Machine-learning estimates, not calculations

[ML-estimated r2SCAN] Si (Fd-3m), I_Si–V_Si pair in charge state +1, diamond-cubic: migration enthalpy = 1.88 eV
[estimated HSE06] α-quartz SiO2, Sb on Si's site next to interstitial H: binding energy with pair and constituents neutral = 3.9 eV
[ML-estimated r2SCAN] Al2O3, substitutional Nb on the Al sublattice diffusing with a Al vacancy carrying total charge -1, θ-phase: hopping barrier for long-range diffusion = 2.81 eV
[surrogate HSE06] cubic Y2O3, Ba_Y-Be_Y pair: pair binding energy at total charge 0 = 1.35 eV
[surrogate HSE06] wurtzite AlN, complex of substitutional I on the N sublattice and a Nb_Al substitution (remark: shallow levels aren't counted): transition level above valence band (+3/+2) = 2.35 eV
[estimated HSE06] hafnium oxide (#29), vanadium at an interstitial site complexed with an Y atom occupying a Hf lattice site (remark: shallow levels aren't counted): (2-/-) thermodynamic transition level above the valence band edge = 5.04 eV
[surrogate HSE06] hexagonal La2O3, Cd on the La site paired with Sn substituting for La (remark: shallow levels aren't counted): -2/-4 ionization level above the VBM = 4.94 eV
[estimated HSE06] rutile (TiO2), Sb_Ti-Si_O complex: binding energy evaluated at mid-gap = -0.22 eV
[ML-HSE06] monoclinic ZrO2, Li_Zr-Ta_Zr pair (remark: shallow levels aren't counted): position of the -2/-3 level above the VBM = 5.18 eV
[surrogate HSE06] wurtzite GaN, Ti_Ga-Fe_i pair: binding energy when E_F lies at mid-gap = -0.36 eV
[surrogate r2SCAN] Cu2O (Pn-3m), Br interstitial carrying total charge +1, cuprite: migration barrier = 0.38 eV
[estimated HSE06] cubic Sc2O3, nearest-neighbor pair of a C interstitial and Cl in place of one O atom: energy gain upon Cl_O(+1) + C_i(+4) → Cl_O–C_i(+5) = -0.71 eV
[ML-HSE06] Hf0.5Zr0.5O2 in hafnia's polar orthorhombic form, with Hf and Zr in alternate (001) planes, Si on the Zr sublattice adjacent to the Ag-on-Hf substitution: energy lowering upon pairing, Ag_Hf(-1) + Si_Zr(0) → Ag_Hf–Si_Zr(-1) = 0.95 eV
[ML-HSE06] ZB GaAs, O_As-Se_As complex: charge-neutral pair binding energy = 1.16 eV
[surrogate HSE06] cubic In2O3, As on O's site next to F on O's site (remark: shallow levels aren't counted): thermodynamic charge transition level (+4/+2) from the valence band = 1.28 eV
[ML-estimated r2SCAN] ZnS, Ru interstitial [+4], zinc-blende: energy barrier for diffusion (excluding formation) = 1.55 eV
[ML-estimated HSE06] HfSiO4 (I41/amd), nearest-neighbour pair of a single Sb atom replacing Hf and an extra H atom between lattice sites (remark: shallow levels aren't counted): transition level above valence band (0/-2) = 5.25 eV
[ML-estimated HSE06] crystalline InGaZnO4, with Ga and Zn ordered in rows, extra, interstitial hydrogen atom beside a cobalt interstitial: energy gain upon Co_i(+2) + H_i(+1) → Co_i–H_i(+3) = -0.54 eV
[ML-estimated HSE06] β-Si3N4, La substituting for Si directly beside P substituting for Si: reaction energy gain for La_Si(-1) + P_Si(-1) → La_Si–P_Si(-2) = 0.28 eV
[ML-estimated HSE06] wurtzite ZnO (P63mc), complex of substitutional F on the O site and Nb substituting for Zn at nearest-neighbour separation: defect-pair binding energy for F_O(+1) + Nb_Zn(+3) → F_O–Nb_Zn(+4) = -1.52 eV
[surrogate r2SCAN] TiSi2 (Fddd), Co_Si-V_Si pair, C54: activation energy for migration = 1.13 eV
[ML-estimated HSE06] bulk 2H-MoS2, 1NN complex of substitutional Mg on the Mo site with W substituting for Mo: binding energy for Mg_Mo(0) + W_Mo(0) → Mg_Mo–W_Mo(0) = 0.03 eV
[ML-estimated HSE06] cubic diamond (C), complex of substitutional Cl on the C sublattice and S at a C site: binding energy evaluated at the valence band's top = -4.16 eV
[ML-estimated HSE06] 4H-SiC, nearest-neighbor pair of a fluorine atom at an interstitial site and lutetium substituting for silicon: binding energy when E_F lies at mid-gap = 0.29 eV
[ML-HSE06] rutile SnO2, interstitial Be adjacent to one In atom in place of a host Sn atom: neutral-state association energy = 3.51 eV
[ML-HSE06] zinc-blende BAs, I on As's site next to interstitial Cu: neutral-state association energy = 0.86 eV
[ML-estimated HSE06] CdTe (F-43m), Ca atom at an interstitial site with charge +2, zinc-blende: migration enthalpy = 0.95 eV
[ML-predicted HSE06] fluorite CaF2, N_F-W_Ca complex: defect-pair binding energy for N_F(+2) + W_Ca(+2) → N_F–W_Ca(+4) = -0.85 eV
[ML-HSE06] Y3Al5O12 (Ia-3d), migration of interstitial Te, garnet, charge -2: kinetic barrier to long-range diffusion = 1.14 eV
[estimated HSE06] orthorhombic Si2N2O, As_N-N_i complex: stabilization energy of the pair in As_N(0) + N_i(-1) → As_N–N_i(-1) = 0.91 eV
[estimated HSE06] zinc-blende AlAs, Ag in place of one Al atom paired with interstitial K: pair binding energy (Ag_Al(-2) + K_i(+1) → Ag_Al–K_i(-1)) = 1.01 eV